Estimates, from a fitted model

# ML-estimated band gap [eV]; ML-estimated nanoindentation hardness [GPa]; ML-estimated heat of formation [eV/atom]
YBiS2O 1.0, 2.45, -1.84
LiAlZn2O4 4.8, 6.0, -2.44
Al0.1Ga0.9P 2.3, 8.6, -0.54
NaNbS0.3Se1.7O7 3.6, 3.50, -1.77
Al6Sb0.2As0.8P5 2.1, 6.7, -0.74
SrSm2O4 (strontium samarium oxide) 5.0, 6.3, -3.58
SrAg2GeSe1.6S2.4 1.6, 1.74, -0.83
MnZn0.66Cu1.85Hg0.44S4.1 1.3, 2.46, -0.58
CdGa2S2Se2 (R-3m) 2.8, 2.61, -0.84
Os0.6LiTe0.4F6 2.4, 2.33, -2.23
AlO8RbTe3 4.0, 4.25, -1.74
Cs2MgGe3Se7.94S0.06 2.1, 1.74, -0.82
Lu0.7Yb0.3VO4 3.6, 8.1, -3.16
Cu0.392Au1.568Mg0.99Ge0.28Si0.74S4 2.4, 2.68, -0.69
Mn2Ba4SO10 2.3, 4.81, -2.68
BiDyO8P2 (I41/amd) 4.6, 5.8, -2.66